Estimated by a model fitted to DFT

| crystal | system | method | kinetic barrier to long-range diffusion [eV] |
|---|---|---|---|
| HfO2 | B interstitial [-1], monoclinic | estimated r2SCAN | 1.66 |